Estimates, from a fitted model

Columns: ML-estimated bandgap [eV]; ML-estimated volume per atom [Å³]; ML-estimated highest zone-center phonon frequency [cm⁻¹]; ML-estimated Young's modulus [GPa]; ML-estimated thermal conductivity λ [W/mK]
Sn2SbS1.26Se0.74I3 = 1.56 33 268 25 0.460
As2F3In4 = 0.95 20 321 55 3.38
RbNb3W2O12 = 1.94 13.8 928 160 2.46
Li0.2Tl0.8Cl = 3.70 29 180 18 0.385
CsSbSiO4 (space group No. 14) = 4.32 18.5 1002 48 1.32
RbTiIO6 = 2.99 15.7 839 79 1.96
CaZr0.25Ti0.75F6 = 6.20 17.1 666 64 3.58
Na2GdNO5 = 4.22 12.7 1273 65 1.40
K2ZnO10 = 2.46 16.0 1156 28 1.11
CsTi2F7 = 5.28 14.9 594 70 1.62
Ag3S4Sc2Te2Yb = 1.21 22 326 62 0.73
Na2RbSbS3 (space group No. 14) = 2.64 27 341 27 0.79
TbLaS3 (space group No. 63) = 2.22 24 329 90 1.52
Na2SiGa2S6 = 3.64 23 551 38 1.43
H7Ge0.95Pb0.05SN3O4 = 4.50 9.8 3115 27 1.02
Ho2ZnS4 = 2.83 24 351 79 2.77
YbBiO3 = 3.29 14.5 614 130 2.38
Zn2SbN2.97Si0.03 = 1.72 13.0 756 180 16.5
Cd0.96Zn0.04Te = 1.52 33 161 39 3.36
LuMgFeO4 = 2.26 11.7 691 190 5.9
RbDyCdS3 = 3.18 27 307 49 1.35
BaY2PtO5 = 2.87 13.9 709 170 2.27
LaCl1.2F1.8 = 7.74 18.6 373 75 2.58
Eu1.647Sm0.183Ta15O32 = 0.31 12.3 801 200 2.93